# Approximate values from a learned model

formula, space group, method, hole mass [m_e]
Ag3VSe2S2, Cmm2, ML-r2SCAN meta-GGA, 0.75